Task: estimate the ML-r2SCAN+rVV10 result for amorphous Ge25Te8Se67 (remark: a learned potential made the glass).
Answer: density (d) 4.26 g cm⁻³

Task: estimate the ML-r2SCAN+rVV10 result for a-Sb22Te46Se32 (at.%) (remark: a learned potential made the glass).
Answer: density (d) 5.52 g cm⁻³